ML estimates for possibly hypothetical materials

[ML-r²SCAN] orthorhombic BBaGaO₄ (Ccc2): largest electromechanical coupling k_t² = 0.79 %
[ML-r²SCAN] monoclinic Al₄Fe₂In₃N₉ (P2₁): largest electromechanical coupling k_t² = 1.97 %
[ML-r²SCAN+U and HSE06] monoclinic BiCoMgO₆Sn (Pc): largest electromechanical coupling k_t² = 5.64 %
[ML-r²SCAN] orthorhombic Ag₂GeMgS₄ (Pmn2₁): largest electromechanical coupling k_t² = 2.07 %
[ML-r²SCAN+rVV10 and r²SCAN] trigonal PdSSe (P3m1): largest electromechanical coupling k_t² = 8.71 %
[ML-r²SCAN] tetragonal Ca₂O₇Si₂Zn (P4̄2₁m): largest electromechanical coupling k_t² = 0.05 %
[ML-r²SCAN+rVV10 and r²SCAN] monoclinic Al₂Cu₂O₃S (C2): largest electromechanical coupling k_t² = 2.93 %
[ML-r²SCAN] cubic Be₂Ca₄Hf₆Mg₃O₂₁ (P4̄3n): largest electromechanical coupling k_t² = 0.56 %